Neural-network predictions for real and hypothetical materials (not calculations).

an ML model of the study of a defect (r2SCAN, against HSE06's band edges) gives the Be interstitial (Beᵢ) in ordered Ge₀.₅Si₀.₅O₂ (space group #152) (remark: further charges may be stable) a defect's formation energy in mid-gap, under the growth that favours it of 1.73 eV.
ML-r2SCAN+U predicts that ordered Ca₀.₅Sr₀.₅FeO₃ (space group #123) has a plasma frequency of 3.38 eV.
ML-r2SCAN+rVV10 gives a Zn(101̄0) contact to single-layer GaS a unrelaxed work of separation of 0.31 J/m².
ML-DD-r2SCANH gives Y2TiO5 (space group Pnma) an estimated band gap of 6.27 eV.